# Predictions of a model fitted to DFT for known or invented materials

ML-r2SCAN with HSE06's shift gives amorphous Si84Zr16 oxynitride with 15% N (remark: a learned potential made the glass; this method failed a lab check) a predicted Tauc gap of 4.78 eV.
ML-HSE06 with spin–orbit coupling predicts that InP1−xSbx (x = 0.4375)/AlxGa1−xSb (x = 0.0625) grown on InAs0.75P0.25(110) (remark: this method failed a lab check) has a hole barrier from the first layer into the second of -0.36 eV.
ML-r2SCAN+rVV10 predicts that a dilute V solute in C (space group P63/mmc) has a heat of solution from its element of 4.45 eV.
ML-r2SCAN+rVV10 predicts that amorphous Al11La23Ga21Te45 (remark: a learned potential made the glass) has a formation energy of -0.83 eV/atom.
ML-r2SCAN+rVV10 predicts that a-SiBH (atomic ratio Si:B:H = 22:36:42, mass density 2.086 g cm⁻³) (remark: a learned potential made the glass) has a formation energy of 0.17 eV/atom.
ML-DFT (r2SCAN) gives the (211) surface plane of YTi2O4 (space group I4_1/a) a work function of 2.96 eV.
ML-DFT (r2SCAN) gives SrDy2S4 (space group P4/m) a static dielectric constant of 16.4.
ML-r2SCAN+rVV10 with HSE06 band edges gives a film of Pt(100) on Sr2Si(100) (remark: this method failed a lab check) an electron barrier of 0.25 eV.